Surrogate-model predictions

Task: estimate the ML-r²SCAN+rVV10 result for I-4 Ni3P(100) on Imma BaAg2(112).
Answer: work of separation per unit area 2.09 J m-2

Q: What does ML-r²SCAN+rVV10 give for P4/mmm MnAl(001) on Fm-3m NiSi2(111)?
A: The work of separation per unit area is 3.33 J m-2.